{"compound": "HfSc5BiS5", "space_group": "P4/mmm", "method": "ML-r²SCAN+rVV10", "volume-normalised absorption cross-section of a small spherical particle in water over 400–700 nm [μm²/μm³]": 26.6}